Task: estimate the ML-r²SCAN+rVV10 result for N4H6AlF4InO2 (P212121).
Answer: E_f -1.5 eV per atom

Task: estimate the ML-r²SCAN+rVV10 result for orthorhombic NH3BH3 (No. 31).
Answer: E_f -0.3 eV per atom

Task: estimate the ML-DFT (r2SCAN) result for FeAl31O48 (R3).
Answer: hole effective mass mp* 12 mₑ

Task: estimate the ML-hybrid DFT (HSE06) result for tetragonal K4Ca3U3Ag3Br28 (No. 121).
Answer: estimated VBM–CBM gap 1.6 eV

Q: What does ML-r²SCAN+rVV10 give for melt-quenched amorphous Si0.65Al0.35OxNy (N/(N+O) = 0.32) (remark: a learned potential made the glass)?
A: The per-atom formation energy is -2.4 eV per atom.

Task: estimate the ML-HSE06 + spin-orbit coupling result for Si0.75Ge0.25/Si0.65625Ge0.34375 on Si0.875Ge0.125(001) (remark: this method failed a lab check).
Answer: CBO (Si0.65625Ge0.34375 relative to Si0.75Ge0.25) 0.0 eV

Q: What does ML-r²SCAN+rVV10 give for a neutral Bi vacancy in RbRh2Bi2 (P21/m) (Bi-rich)?
A: The ΔEf is 2.1 eV.

Task: estimate the ML-r²SCAN+rVV10 result for amorphous Bi34Nb33Pb33 oxide (remark: a learned potential made the glass).
Answer: dens. 7.2 g/cm3

Task: estimate the ML-DFT (r2SCAN) result for a neutral vacancy on the selenium sublattice in rhombohedral Pb2TeSe (No. 166) (Se-rich conditions).
Answer: ΔEf 2.6 eV

Task: estimate the ML-DFT (r2SCAN) result for AgCuCdGeSe4 (I-4).
Answer: ε(0) 14

Task: estimate the ML-DFT (r2SCAN) result for Ti at infinite dilution in hexagonal Ru (No. 194).
Answer: solution energy E_sol (elemental solute reference) -1.1 eV

Task: estimate the ML model of the study of adsorption in HSE06+D4 (starting from r²SCAN's structures) result for the (001) face of monoclinic Cu2NbO4F (No. 5).
Answer: HSE06-D4 adsorption energy of CO -0.6 eV